Note: every value here is a machine-learned estimate of the named method's result; none was calculated or measured. Some random noise has been added.

If ML-estimated r2SCAN is used for the N_Si substitutional defect at the interface of amorphous Ho2Si2O7 on Si(001) (remark: an idealized interface; a learned potential made the glass), the resulting interface segregation energy is -2.2 eV.
Method: ML-estimated r2SCAN; property: interfacial segregation energy; structure: substitutional As on the Si site at the junction of CaGe and Si(110) (remark: an idealized interface); value: -1.3 eV.
The bulk-to-interface transfer energy (dopant energy at the best interface site minus that in the semiconductor) for interstitial Cr at the Ge(001) face beneath a layer of YSb (remark: an idealized interface), according to ML-estimated r2SCAN, is -1.3 eV.
The ML-estimated r2SCAN dopant segregation energy for a substitutional Al atom at the boundary between Ge(110) and a film of HfN (rock salt) (remark: an idealized interface) is about 0.2 eV.
Question: For an interface between amorphous Dy0.9Si0.1O1.55 and SiGe(001) containing Be on the Si sublattice (remark: an idealized interface; a learned potential made the glass), what is the segregation energy (best interface site versus semiconductor bulk, negative values favour pile-up) in ML-estimated r2SCAN? Answer: -0.4 eV.
For the N_i defect at an interface site in the BaGe/Si(001) stack (remark: an idealized interface), the segregation energy (best interface site versus semiconductor bulk, negative values favour pile-up) expected from ML-estimated r2SCAN is -2.79 eV.
The ML-estimated r2SCAN energy of segregation (dopant at the optimal interface site minus dopant in the semiconductor) for a single Sc interstitial at the interface of Sb on Ge(001) (remark: an idealized interface) is -2.1 eV.
Method: ML-estimated r2SCAN; property: interface segregation energy; structure: Be substituting for Si at the SiGe(001) face beneath a layer of Rh2Si (Co2Si type) (remark: an idealized interface); value: -1.18 eV.
